crystal, symmetry, system, method, remark, ionization energy [eV]
Ba2Ge5N8, "Pmn21, No. 31", (100) surface, ML-r2SCAN+rVV10, -, 4.98
Al3Si2Ge2N3, "R3m, No. 160", (11-20) surface, ML-r²SCAN, -, 4.65
KRhS2, "R-3m, No. 166", (01-12) surface, ML-r²SCAN, -, 3.89
C5H11KO8S, P21, (111) surface, ML-r2SCAN+rVV10, -, 6.15
ZnCa4O5, "C2/m, No. 12", (11-1) surface, ML-r2SCAN+U, -, 4.43
Sr2Y2CuZr3O12, C2, (101) surface, ML-r²SCAN, -, 5.01
Li2CrW2O8, "P-1, No. 2", (001) surface, ML-r2SCAN+U+rVV10, -, 4.31
Na3Tb3(AlO3)4, P63mc, (10-10) surface, ML-r2SCAN+rVV10, 4f levels left out, 4.79